Surrogate-model predictions

Crystal; Method; Remark; Work of separation per unit area [J/m2]
trigonal CaMg2As2 (10-11) with a tetragonal Sm2O2Te (103) overlayer; ML-predicted r²SCAN+rVV10; -; 0.9
orthorhombic Sr2Ta2O7 (010) with a cubic ZrRh3 (100) overlayer; ML-predicted r²SCAN+rVV10; this method failed a lab check: work of separation; 1.4
hexagonal La (0001) with a trigonal Sc2C (10-10) overlayer; ML-predicted r²SCAN+rVV10; -; 2.1
P63/mmc Zr(0001) on Pm-3m SrTl(111); ML-predicted r²SCAN+rVV10; -; 2.2